A fitted model's guesses (not calculations):

## CaNb₂Cu₄ in I4/mmm, no. 139
ML-DFT (r2SCAN) results
550 nm reflectance: 52.8 %

## OZnAl4 in P2/c
ML-DFT (r2SCAN) results
550 nm reflectance: 75.1 %

## CaAg₂In in P6₃/mmc, no. 194
ML-DFT (r2SCAN) results
550 nm reflectance: 58.5 %

## Dy₄Ti₆In₉Fe₂Sb₃ in Fmm2, no. 42
ML-DFT (r2SCAN) results
550 nm reflectance: 50.1 %

## Ni₂Mg₁₅In₂ in Pa3̄, no. 205
ML-DFT (r2SCAN) results
550 nm reflectance: 77.7 %

## Sr₆Ag₅Al in P2/m, no. 10
ML-DFT (r2SCAN) results
550 nm reflectance: 42.6 %

## Hf₄TaIr₂ in R3̄m, no. 166
ML-DFT (r2SCAN) results
550 nm reflectance: 49.7 %

## TiTa₂C₂ in Immm, no. 71
ML-DFT (r2SCAN) results
550 nm reflectance: 48.1 %

## Ba₅La₃S₈ in R3̄m, no. 166
ML-r2SCAN+rVV10 results
550 nm reflectance: 5.0 %

## Y2NiAu3 in P63/mmc
ML-DFT (r2SCAN) results
550 nm reflectance: 57.6 %

## Ca₃PdN₃Si₂ in P3m1, no. 156
ML-DFT (r2SCAN) results
550 nm reflectance: 27.0 %

## Ca₂Cu₃Al₄Si₂ in Cmmm, no. 65
ML-DFT (r2SCAN) results
550 nm reflectance: 45.3 %

## Zr₂MoPt in Fm3̄m, no. 225
ML-DFT (r2SCAN) results
550 nm reflectance: 56.9 %

## Zr₂TiRh₄Sr in P4/mmm, no. 123
ML-DFT (r2SCAN) results
550 nm reflectance: 43.2 %

## zirconium silicon sulfide in P4/nmm, no. 129
ML-DFT (r2SCAN) results
550 nm reflectance: 42.8 %

## PtRuCuGe in F4̄3m, no. 216
ML-DFT (r2SCAN) results
550 nm reflectance: 50.4 %